Predictions of a model fitted to DFT for materials that may not exist

When ThAl<sub>13</sub>Co<sub>4</sub>Ni [P2/m, No. 10] is calculated with ML-r2SCAN, the bulk modulus is 130 GPa.

When Y<sub>3</sub>Au<sub>4</sub>Si<sub>4</sub> [Immm, No. 71] is calculated with ML-r2SCAN, the bulk modulus is 118 GPa.